Estimates, from a fitted model

For each compound: ML-estimated highest phonon frequency [cm⁻¹]; ML-estimated shear modulus [GPa]; ML-estimated melting point [K]; ML-estimated thermal conductivity [W/mK]
F1 Na1 Ni1 O4 S1 [No. 15] = 1191, 37.2, 1153, 3.3
Ba1 Fe1 O5 Y2 = 717, 62, 2098, 2.1
I1 N1 O1 = 1515, 6.0, 321, 2.2
Sc2 Se9 Sn3 = 273, 18.0, 1115, 1.6
Ca1 Ge1 O2 = 647, 34.7, 1347, 3.5
Ce1 O1 P1 Tl1 = 469, 32.5, 1543, 1.8
ZrFe3F13 = 677, 25.0, 906, 2.9
Ga1 H8 K1 N4 = 3320, 14.3, 634, 2.3
N1 Ru2 = 592, 98, 1728, 22
BaIn2 = 136, 22.4, 1182, 2.7
Nb2.91Ta0.09Br8 [No. 166] = 314, 14.5, 1004, 1.3
Br4 Cs2 O2 S1 = 1028, 3.72, 509, 0.42
C2 In1 Na2 = 1386, 19.9, 909, 3.6
Fe5 K1 O8 = 765, 53, 1601, 5.6
Na8CeS6 = 291, 18.6, 1249, 2.0
Cd1 La5 O10 Sm1 = 597, 51, 2092, 1.6
As2 Ru2 Zr1 = 315, 73, 1849, 11
Cu1 Si3 = 462, 58, 1051, 11
Eu1 H9 Re1 = 2175, 20.8, 651, 2.3
RbCoF4 = 564, 24.0, 966, 2.1
Rb2 S16 Ti3 W1 Zr3 = 482, 19.3, 1344, 1.0
Ta2WO8 = 1042, 79, 1932, 3.8
GdS3N3Cl6 = 1117, 6.6, 429, 1.3
LiBr0.1F0.9 = 373, 39.3, 1041, 4.0
Cs2 Cu1 S8 W2 = 501, 10.5, 973, 1.0
KCs2InF6 = 484, 17.5, 1304, 1.3
Pr1 Sc1 Te3 = 214, 26.4, 1656, 1.0
Al4 Ga3 O12 Sm1 [No. 155] = 833, 103, 1819, 4.5
Nb1 Ni2 O6 Sc1 = 777, 81, 2101, 4.2
Al1.4Ga0.6O3 = 809, 126, 2046, 10
Ti3Cl7 = 386, 13.2, 900, 2.3
Sm2Hf0.15Sn1.85O7 = 732, 90, 2207, 2.7